Every entry in this file is a machine-learned estimate of what the listed functional would return, not a calculated or measured result. Some random noise has been added.

Modelling the La(111)/TaC(110) interface with 7.1e14 H atoms per square centimetre (remark: not checked against measurements) with ML-predicted r2SCAN meta-GGA, one finds that the relaxed interfacial work of separation is about 3.8 J/m^2.
What does ML-predicted HSE06 hybrid DFT give for the pair binding energy (> 0 is attractive) for neutral defects of substitutional Ag on the Ge site next to substitutional Ru on the Si site in zinc-blende SiGe (atomically ordered alloy)? about 0.36 eV.
The table lists the ML-predicted r2SCAN meta-GGA segregation energy (dopant energy at the best interface site minus that inside the semiconductor) for VGe2 on SiGe(001) with Sn occupying one Si site at the interface (remark: an idealized interface) as -0.6 eV.
For reference, the ML-predicted HSE06 hybrid DFT pair binding energy (positive means attraction) for neutral pair from neutral constituents for interstitial carbon adjacent to interstitial manganese (C$_\text{i}$–Mn$_\text{i}$) in diamond cubic Si is about 1.83 eV.
We report the ML-predicted HSE06 hybrid DFT full dissociation energy (cost of separating the cluster into a vacancy and individual dopants, all neutral) for the vacancy-centred GaTe2V cluster in diamond-cubic Ge (Fd-3m) as 5.6 eV.
ML-predicted r2SCAN meta-GGA puts the bulk-to-interface segregation energy for substitutional Bi on the Si site sitting between the Zr5Ge3 film and the Si(001) surface (remark: an idealized interface) at -1.4 eV.
Question: For Au(001) on TiSi(110) with 13.5 atoms of Cl per square nanometre between them (remark: this method has passed no lab check, and failed one on pairs that react), what is the separation energy per unit area (after relaxation, impurity kept on the side that minimizes the energy) in ML-predicted r2SCAN+rVV10? Answer: 0.7 J/m^2.
Density functional theory with ML-predicted HSE06 hybrid DFT puts the overall cluster binding energy (all species neutral, positive when more stable than the fully separated parts) for a single Mg2AlV defect in silicon-I at 4.9 eV.
The interfacial work of separation obtained with ML-predicted r2SCAN meta-GGA for the Ag(001)-on-Ta2B(101) interface carrying Cl at a dose of 1.4e15 cm^-2 (remark: not checked against measurements) is about 1.2 J/m^2.
Turning to Cl on Si's site next to interstitial Pt in diamond cubic Si (Fd-3m), the ML-predicted HSE06 hybrid DFT pairing energy (neutral defects, > 0 is attractive) amounts to 2.6 eV.
The ML-predicted HSE06 hybrid DFT data give the E_bind (neutral pair from neutral constituents, positive means attraction) for Mo-site Zn next to a vacancy on the S sublattice in 2H-MoS2 (P6_3/mmc) as 2.1 eV.
Modelling the Cr-Au pair (CrGa–AuIn) in CuAu-I ordered InGaAs2 (P-4m2, ordered alloy) with ML-predicted HSE06 hybrid DFT, one finds that the complex binding energy (neutral defects, positive if bound) is 0.6 eV.
For Si containing the Co interstitial attached to the vacancy-centred BV cluster (remark: all defects neutral), ML-predicted HSE06 hybrid DFT gives the incremental interstitial binding energy as 4.1 eV.
